Machine-learning estimates, not calculations

Within ML-predicted HSE06, Be on B's site next to interstitial Co in h-BN in P63/mmc is found to have a pair binding energy for (Be_B–Co_i)^{-} from Be_B^{-} + Co_i^{0} (> 0 is attractive) of 0.73 eV. Within ML-predicted HSE06, the Na_In–Hf_In pair in bixbyite In2O3 is found to have a pair binding energy for (Hf_In–Na_In)^{-} from Hf_In^{+} + Na_In^{2-} (> 0 is attractive) of 1.01 eV. The Sc_Ge–P_Ge pair in argutite (GeO2) was studied in estimated HSE06, where its pair binding energy for (P_Ge–Sc_Ge)^{+} from P_Ge^{+} + Sc_Ge^{0} (> 0 is attractive) equals 0.57 eV. Within ML-HSE06, As on Sn's site next to B on Sn's site in α-SnO in P4/nmm is found to have a pair binding energy for Fermi energy at the conduction band edge (> 0 is attractive) of 0.23 eV. Within ML-r2SCAN, vacancy-mediated vanadium diffusion on the silicon sublattice in Si in Fd-3m (diamond-cubic, +1 charge state) is found to have a migration barrier of 1.72 eV. Interstitial vanadium diffusion in LaAlO3 in R-3c (rhombohedral, +2 charge state) was studied in surrogate r2SCAN, where its migration barrier equals 2.32 eV. Migration of the Cu_Ga–Vac_Ga pair in Ga2O3 in C2/m (β-phase, -4 charge state) was studied in ML-r2SCAN, where its migration barrier equals 1.92 eV. Within estimated HSE06, the S_N–S_N pair in beta-Si3N4 in P63/m (remark: shallow levels aren't counted) is found to have a transition level ε(0/2+) measured from the VBM of 3.65 eV. The S_Ge–F_Ge pair in diamond-cubic Ge was studied in ML-estimated HSE06, where its pair binding energy for (F_Ge–S_Ge)^{+} from F_Ge^{+} + S_Ge^{0} (> 0 is attractive) equals 2.42 eV. The C_i–Ga_Al pair in α-Al2O3 in R-3c was studied in ML-predicted HSE06 (remark: shallow levels aren't counted), where its transition level ε(2+/4+) measured from the VBM equals 2.09 eV. Within surrogate HSE06, the F_i–Ga_N pair in α-GaN (remark: shallow levels aren't counted) is found to have a transition level ε(2−/−) measured down from the CBM of 0.05 eV. The Re_La–K_La pair in A-La2O3 was studied in ML-predicted HSE06 (remark: shallow levels aren't counted), where its transition level ε(5−/4−) measured from the VBM equals 5.29 eV. The Ti_Al–Si_N pair in wurtzite AlN in P63mc was studied in surrogate HSE06 (remark: shallow levels aren't counted), where its transition level ε(0/+) measured from the VBM equals 1.81 eV. Within ML-HSE06, the Sn_Zn–Mo_Zn pair in zinc-blende ZnS is found to have a pair binding energy for (Mo_Zn–Sn_Zn)^{-} from Mo_Zn^{-} + Sn_Zn^{0} (> 0 is attractive) of 0.39 eV. Vanadium migration by the interstitial mechanism in LiTaO3 in R3c (rhombohedral, charge +5) was studied in surrogate r2SCAN, where its migration barrier equals 3.1 eV. Within surrogate HSE06, the Ni_i–P_Ge pair in zinc-blende Si0.5Ge0.5 (ordered mixed crystal) is found to have a pair binding energy for (P_Ge–Ni_i)^{+} from P_Ge^{+} + Ni_i^{0} (> 0 is attractive) of 0.06 eV. Within ML-estimated HSE06, the Zn_Si–N_O pair in sinoite (Si2N2O) is found to have a pair binding energy for neutral pair from neutral constituents (> 0 is attractive) of 1.53 eV. The La_Ti–F_O pair in anatase TiO2 in I41/amd was studied in ML-estimated HSE06, where its pair binding energy for Fermi energy at mid-gap (> 0 is attractive) equals 0.17 eV. The N_S–As_Mo pair in 2H-MoS2 in P63/mmc was studied in surrogate HSE06 (remark: shallow levels aren't counted), where its transition level ε(2−/0) measured from the VBM equals 0.81 eV. Within ML-HSE06, S_i migration in Y3Al5O12 in Ia-3d (garnet, neutral) is found to have a migration barrier of 0.92 eV. The Na_Zr–C_O pair in monoclinic ZrO2 in P21/c was studied in ML-predicted HSE06, where its pair binding energy for neutral pair from neutral constituents (> 0 is attractive) equals 8.28 eV. The K_Cd–Ga_Cd pair in cubic CdTe was studied in ML-HSE06, where its pair binding energy for neutral pair from neutral constituents (> 0 is attractive) equals 1.94 eV. Within ML-HSE06, C on Y's site next to Zn on Y's site in cubic Y2O3 in Ia-3 (remark: shallow levels aren't counted) is found to have a transition level ε(2+/3+) measured down from the CBM of 5.34 eV. The Li_i–H_i pair in monoclinic HfO2 in P21/c was studied in ML-estimated HSE06 (remark: shallow levels aren't counted), where its transition level ε(0/2+) measured down from the CBM equals 1.98 eV. Within ML-estimated HSE06, the Sc_Si–Re_Si pair in quartz (SiO2) in P3221 (remark: shallow levels aren't counted) is found to have a transition level ε(2−/−) measured down from the CBM of 0.68 eV. Within ML-predicted HSE06, Na on Si's site next to Na on Si's site in ZrSiO4 in I41/amd is found to have a pair binding energy for (Na_Si–Na_Si)^{0} from Na_Si^{0} + Na_Si^{0} (> 0 is attractive) of 2.39 eV. Within estimated HSE06, the Si_Ga–Mg_Ga pair in InGaZnO4 in P2/m (ordered mixed crystal) is found to have a pair binding energy for (Mg_Ga–Si_Ga)^{+} from Mg_Ga^{0} + Si_Ga^{+} (> 0 is attractive) of 0.25 eV. The F_i–Mo_Si pair in 3C-SiC in F-43m was studied in ML-estimated HSE06, where its pair binding energy for (Mo_Si–F_i)^{+} from Mo_Si^{2+} + F_i^{-} (> 0 is attractive) equals 1.42 eV. Within surrogate HSE06, Ti_i migration in GaSb in F-43m (zinc-blende, neutral) is found to have a migration barrier of 1.17 eV. Within ML-HSE06, Ga_i migration in ZnTe in F-43m (zinc-blende, +3 charge state) is found to have a migration barrier of 1.01 eV. The Sr_Hf–In_Hf pair in ordered Hf0.5Zr0.5O2 in Pc (ordered mixed crystal) was studied in ML-predicted HSE06, where its pair binding energy for neutral pair from neutral constituents (> 0 is attractive) equals 0.61 eV. The Sb_Sn–C_Sn pair in cassiterite (SnO2) was studied in ML-HSE06 (remark: shallow levels aren't counted), where its transition level ε(+/2+) measured from the VBM equals 0.29 eV.